compound	symmetry	case	method	remark	result
orthorhombic Tl<sub>3</sub>VGa<sub>2</sub>Se<sub>7</sub>	Pnma, orthorhombic	(010) face	ML-r²SCAN+rVV10	-	ionisation energy 5.5 eV
Ti2MnSe9	P21/m	(10-1) surface	ML-r²SCAN+rVV10	-	surface energy γ 0.2 J/m2
MgNiIn	P-62m	In and Ni on each other's sites, charge: 0	ML-r²SCAN	-	defect formation energy E<sub>form</sub> of a closely spaced antisite pair 1.2 eV
Cmc2<sub>1</sub> BaZnF<sub>4</sub> (110)/Fm-3m Cu (110) junction, fit 3	-	-	ML-r²SCAN+rVV10	this method failed a lab check	work of interfacial separation 1.0 J/m2